However they are worded, all statements below give machine-learned estimates of the named method's results, not calculations or measurements. Some random noise has been added.

The surrogate r2SCAN number for the segregation energy (final minus initial energy as the dopant leaves the semiconductor interior for the best interface site) of a single vanadium interstitial placed at the Ta3Sn-on-Si(111) interface (remark: an idealized interface) is -3.13 eV.
Note that the surrogate r2SCAN interfacial segregation energy (energy at the preferred interface site, taking the semiconductor interior as zero) for a single Cu interstitial at the amorphous ErLaO3/Si(001) interface (remark: an idealized interface; a learned potential made the glass) is about -0.7 eV.
Property: segregation energy (best interface site versus semiconductor bulk, negative values favour pile-up); system: a substitutional P atom at the interface of Zn on Si(110) (remark: an idealized interface); surrogate r2SCAN value: -1.4 eV.
In surrogate r2SCAN, the segregation energy (final minus initial energy as the dopant leaves the semiconductor interior for the best interface site) associated with Mn at an interstitial site in the interfacial region of MgIn/Si(001) (remark: an idealized interface) is -1.83 eV.
For a system consisting of Be occupying one Ge site placed at the VNi2 (relaxed from COD 1523674)-on-Ge(001) interface (remark: an idealized interface), the surrogate r2SCAN minimum segregation energy (interface minus semiconductor interior, at the most favourable site) is -1.19 eV.
The surrogate r2SCAN data give the interfacial dopant segregation energy for an interstitial Na atom where Cr3Ga (relaxed from COD 1524415) meets Si(111) (remark: an idealized interface) as about -0.1 eV.
What does surrogate r2SCAN give for the dopant segregation energy (best interface site relative to the semiconductor interior, negative if the interface is preferred) of Mo at an interstitial site at an interface site in the VGe2/Si(001) stack (remark: an idealized interface)? about -1.2 eV.
The entry for the vanadium interstitial sitting between the Hf3Si2 (U3Si2 type) film and the Si(001) surface (remark: an idealized interface) records the surrogate r2SCAN segregation energy (dopant energy at the best interface site minus that inside the semiconductor) as -2.33 eV.
Surrogate r2SCAN | In on Si(110) with one Hf atom in an interstitial position at the interface (remark: an idealized interface) | best-site segregation energy | -2.4 eV
According to surrogate r2SCAN, the segregation energy for Fe at an interstitial site at the interface of Si(111) with an overlayer of Zn (hcp) (remark: an idealized interface) equals -1.81 eV.
The value we adopt for the surrogate r2SCAN solute segregation energy (energy with the dopant at its preferred interface site less that with it in the semiconductor) of the Ag interstitial at the interface of Ge(110) with an overlayer of Zr5Si3 (remark: an idealized interface) is -2.6 eV.
For the Te_Si substitutional defect at an interface site in the YB2/Si(001) stack (remark: an idealized interface), surrogate r2SCAN gives the segregation energy (dopant energy at the best interface site minus that inside the semiconductor) as -2.02 eV.
Note on Bi on the Ge sublattice in the interfacial region of Au (fcc)/Ge(111) (remark: an idealized interface): segregation energy (minimum dopant energy over interface sites minus its energy within the semiconductor) with surrogate r2SCAN is -1.3 eV.
What does surrogate r2SCAN give for the segregation energy (final minus initial energy as the dopant leaves the semiconductor interior for the best interface site) of the Sc interstitial at the interface of Si(111) with an overlayer of Zr5Ge3 (remark: an idealized interface)? -2.9 eV.
The surrogate r2SCAN number for the interfacial dopant segregation energy of a substitutional In atom sitting between the Ca2N (relaxed from COD 2200084) film and the Si(111) surface (remark: an idealized interface) is -0.3 eV.
